## P21/c Ba3P14(010) on Fd-3m LuIr2(100)
ML-r2SCAN+rVV10 results
remark: this method failed a lab check
work of interfacial separation: 2.69 J/m2

## A-type Nd₂O₃(011̄1) on top of cubic BaSnO₃(100), fit 2
ML-r2SCAN+rVV10 results
remark: this method failed a lab check
work of interfacial separation: 1.79 J/m2

## Pnma Na2S5(110) on P212121 BaGeO3(001)
ML-r2SCAN+rVV10 results
remark: this method failed a lab check
work of interfacial separation: 0.38 J/m2

## fcc Al(111) on top of SnSe(100) [Pnma]
ML-r2SCAN+rVV10 results
remark: this method failed a lab check
work of interfacial separation: 0.57 J/m2

## P3121 BaZnO2(0001) on P-43m Cu3VSe4(110)
ML-r2SCAN+rVV10 results
remark: this method failed a lab check
work of interfacial separation: 1.13 J/m2

## α-Pa(110) on top of rock-salt MgO(100)
ML-r2SCAN+rVV10 results
remark: this method failed a lab check
work of interfacial separation: 0.75 J/m2

## Pm-3m NdB6(111) on P3121 BaZnO2(0001)
ML-r2SCAN+rVV10 results
remark: this method failed a lab check
work of interfacial separation: 1.80 J/m2

## cubic AlP(110) on top of trigonal HfTe₂(0001)
ML-r2SCAN+rVV10 results
remark: this method failed a lab check
work of interfacial separation: 0.25 J/m2